Machine-learning estimates, not calculations

Within ML-r2SCAN+rVV10, F$\bar{4}$3m CdTe(110) covered by P4$_2$/mnm SnO$_2$(110) is found to have an ideal work of separation of 0.97 J/m2.
C2/m Gd$_3$BiO$_3$(100) covered by Pm$\bar{3}$m TbMg(100) was studied in ML-r2SCAN+rVV10 (remark: this method failed a lab check: work of separation), where its ideal work of separation equals 1.96 J/m2.